{"compound": "interface between Zr5Pb3 and β-Ga2O3(100)", "method": "ML-DFT-r2SCAN", "interface energy per unit area [J/m^2]": -2.98}
{"compound": "interface between Cr3Ge and Ga2AsP(001)", "method": "ML-DFT-r2SCAN", "interface energy per unit area [J/m^2]": 1.66}
{"compound": "Zn on AlAs(110)", "method": "ML-DFT-r2SCAN", "interface energy per unit area [J/m^2]": 0.78}
{"compound": "Ti2Ga on InAlP2(110)", "method": "ML-DFT-r2SCAN", "interface energy per unit area [J/m^2]": 0.12}
{"compound": "HfSi2 on GaAs(110)", "method": "ML-DFT-r2SCAN", "interface energy per unit area [J/m^2]": 0.70}
{"compound": "interface between W2B and c-BN(110)", "method": "ML-DFT-r2SCAN", "interface energy per unit area [J/m^2]": 4.50}
{"compound": "interface between LuSi and F-terminated diamond(001)", "method": "ML-DFT-r2SCAN", "interface energy per unit area [J/m^2]": -2.73}
{"compound": "MgIn on InAlAs2(110)", "method": "ML-DFT-r2SCAN", "interface energy per unit area [J/m^2]": 0.22}
{"compound": "interface between ErS and O-terminated diamond(110)", "method": "ML-DFT-r2SCAN", "interface energy per unit area [J/m^2]": -3.48}
{"compound": "interface between Y5Si3 and SiGe(001)", "method": "ML-DFT-r2SCAN", "interface energy per unit area [J/m^2]": 0.11}
{"compound": "interface between TiRe and GaN(0001)", "method": "ML-DFT-r2SCAN", "interface energy per unit area [J/m^2]": 1.23}
{"compound": "Er5Si3 on GaN(10-10)", "method": "ML-DFT-r2SCAN", "interface energy per unit area [J/m^2]": -0.07}
{"compound": "interface between YIn3 and InGaP2(001)", "method": "ML-DFT-r2SCAN", "interface energy per unit area [J/m^2]": 0.08}
{"compound": "Rh3Te2 on ZnTe(001)", "method": "ML-DFT-r2SCAN", "interface energy per unit area [J/m^2]": 0.65}
{"compound": "interface between Mo3Ge and CdS(000-1)", "method": "ML-DFT-r2SCAN", "interface energy per unit area [J/m^2]": 1.02}
{"compound": "interface between ErH2 and AlN(000-1)", "method": "ML-DFT-r2SCAN", "interface energy per unit area [J/m^2]": 1.75}
{"compound": "interface between MgGa2 and AlAs(110)", "method": "ML-DFT-r2SCAN", "interface energy per unit area [J/m^2]": 0.58}
{"compound": "interface between Ta2Co and ZnSe(001)", "method": "ML-DFT-r2SCAN", "interface energy per unit area [J/m^2]": 0.90}
{"compound": "interface between VPd3 and Cd2SeTe(110)", "method": "ML-DFT-r2SCAN", "interface energy per unit area [J/m^2]": 0.58}
{"compound": "interface between CaAl2 and c-BN(110)", "method": "ML-DFT-r2SCAN", "interface energy per unit area [J/m^2]": 3.10}
{"compound": "HfSi on O-terminated diamond(001)", "method": "ML-DFT-r2SCAN", "interface energy per unit area [J/m^2]": -3.89}
{"compound": "interface between NiBi2 and GaP(001)", "method": "ML-DFT-r2SCAN", "interface energy per unit area [J/m^2]": 0.63}
{"compound": "Au3Cu on 6H-SiC(000-1)", "method": "ML-DFT-r2SCAN", "interface energy per unit area [J/m^2]": 1.38}
{"compound": "Nb4N5 on GaN(000-1)", "method": "ML-DFT-r2SCAN", "interface energy per unit area [J/m^2]": 1.01}
{"compound": "interface between TiSe and SiGe(001)", "method": "ML-DFT-r2SCAN", "interface energy per unit area [J/m^2]": 1.05}
{"compound": "interface between Y2C and AlGaAs2(001)", "method": "ML-DFT-r2SCAN", "interface energy per unit area [J/m^2]": -1.53}
{"compound": "interface between YPd3 and Si(001), with Cl segregation", "method": "ML-DFT-r2SCAN", "interface energy per unit area [J/m^2]": -0.11}
{"compound": "interface between YRh and 6H-SiC(000-1)", "method": "ML-DFT-r2SCAN", "interface energy per unit area [J/m^2]": 1.28}
{"compound": "interface between RhGa and Ge(111)", "method": "ML-DFT-r2SCAN", "interface energy per unit area [J/m^2]": 0.69}
{"compound": "interface between FeCo2Ga and Ga2AsSb(001)", "method": "ML-DFT-r2SCAN", "interface energy per unit area [J/m^2]": 1.87}
{"compound": "interface between Ta and AlGaN2(10-10)", "method": "ML-DFT-r2SCAN", "interface energy per unit area [J/m^2]": 0.42}
{"compound": "interface between PdCu3 and AlN(000-1)", "method": "ML-DFT-r2SCAN", "interface energy per unit area [J/m^2]": 2.02}